ML estimates for real and hypothetical materials.

Crystal & Space group & Theory & Remark & Estimated bandgap [eV] \\
\hline
B12 F1 H12 Rb3 & R-3m & ML-HSE06 & - & 6.59 \\
Cr1 Mn4 Ru1 & R3m & ML-HSE06 & - & 0.00 \\
Co4 K10 O9 & P1 & ML-HSE06 & - & 2.97 \\
F3 Sb1 Se1 & P2$_1$/c & ML-HSE06 & - & 3.10 \\
As2 Mn1 & P4$_3$2$_1$2 & ML-GW (G0W0 from HSE06) & - & 1.03 \\
RbLiPuCl5 & C2/c & ML-HSE06 & - & 3.54 \\
Ba1 N6 Sr2 Ti3 & C2 & ML-GW (G0W0 from r2SCAN) & - & 2.72 \\
Ge1 N2 Sr2 & Cmce & ML-HSE06 & - & 0.00 \\
Ca4AsI5 & C2/m & ML-DD-r2SCANH with spin-orbit coupling & - & 3.45 \\
Ge1 La1 Li1 O4 & Pbcn & ML-HSE06 & - & 5.85 \\
Mg1 O9 Ra3 Sb2 & P6$_3$/mmc & ML-DD-r2SCANH with spin-orbit coupling & - & 5.80 \\
Ga1 Na1 Se4 Zn2 & I-42m & ML-HSE06 & - & 2.37 \\
BeZn7Cu4O8F8 & P-1 & ML-HSE06 & - & 3.57 \\
Ge3 Mg8 Mo1 N16 W4 & P-1 & ML-HSE06 & - & 0.92 \\
Au1 Rb1 S3 & R-3 & ML-HSE06 & - & 2.44 \\
Cs2SmScHg2F12 & P21 & ML-HSE06 & 4f levels left out & 4.81 \\